Estimated by a model fitted to DFT

We ran ML-HSE06 on Se substituting for Si as a nearest neighbour of one Fe atom in an interstitial position in 4H-SiC [P63mc] and found that its association energy for Se_Si(0) + Fe_i(0) → Se_Si–Fe_i(0) is 0.79 eV.